Values estimated by a neural network for materials that may not exist (not calculations):

formula & space group & case & functional & remark & change in total cell magnetization due to one vacancy [μ_B] \\
\hline
clinopyroxene NaScGe₂O₆ & - & neutral oxygen vacancy & ML-r2SCAN & - & -0.003 \\
Li4Ag2FeCl8 & I4/mmm & neutral Ag vacancy & ML-r²SCAN+rVV10 & - & 0.029 \\
Sc$_5$SiTe$_4$ & I4/m & neutral missing tellurium atom & ML-r2SCAN & - & 0.003 \\
Cs3NaTi2O8 & P-3m1 & neutral O vacancy & ML-r2SCAN & - & -0.052 \\
Mg$_2$CuSbTe$_4$ & I$\bar{4}$2m & neutral missing tellurium atom & ML-r²SCAN+rVV10 & - & 0.000 \\
ZnWN & P4/nmm & neutral missing nitrogen atom & ML-r2SCAN & - & -0.001 \\
Zn$_3$UN$_4$ & Pmn2$_1$ & neutral missing nitrogen atom & ML-r²SCANh & - & 0.925 \\
Pr$_2$Pd$_4$Al$_3$ & Cmce & neutral missing aluminum atom & ML-r2SCAN & 4f moments left out & -0.001 \\